Neural-network predictions for possibly hypothetical materials (not simulated directly)

Crystal & Space group & System & Functional & Remark & Result \\
\hline
orthorhombic C2H6AgN4O4P & Fdd2 & - & ML-r2SCAN+rVV10 & without LO-TO splitting & ω_max(Γ) 3601 cm-1 \\
CaCoGeO4 & Imma & - & ML-r2SCAN+U & without LO-TO splitting & ω_max(Γ) 734 cm-1 \\
La4ThSb5 & I4/m & (001) surface & ML-r²SCAN & - & WF 3.4 eV \\
rhombohedral AlScSe5Zn2 & R3m & - & ML-r2SCANh & - & electronic contribution to the dielectric constant 6.3 \\
chalcopyrite BeP2Sn & - & C at the P position & ML-HSE06 & further charges may be stable & acceptor ionization energy (0/-) 0.0 eV \\
Co2Bi12Au9N & P21/m & - & ML-HSE06 & - & predicted band gap Eg 0.0 eV \\
triclinic Al3C3Cl6O14Ta2 & P-1 & - & ML-r2SCAN+rVV10 & without LO-TO splitting & ω_max(Γ) 1641 cm-1 \\
single-layer WS2 on a MoSi2 (110) electrode & - & - & ML-r2SCAN+rVV10 & - & rigid work of separation 0.7 J/m² \\